Machine-learning estimates, not calculations

According to ML-r²SCAN+rVV10, Ta$_2$Ni (211) [I4/mcm]/Ti (0001) [P6$_3$/mmc] has an interfacial work of separation of 4.81 J/m^2.

At the ML-r²SCAN+rVV10 level, Im-3 IrP3(100) on Pbca PdSe2(001) shows an interfacial work of separation of 0.51 J/m^2.

At the ML-r²SCAN+rVV10 level, Ir3Ge7(110) [Im-3m] on top of RbLaS2(0001) [R-3m] (remark: this method failed a lab check: work of separation) shows an interfacial work of separation of 0.33 J/m^2.

At the ML-r²SCAN+rVV10 level, Pm-3n W(110) on Pm-3m ScPd3(111) shows an interfacial work of separation of 4.15 J/m^2.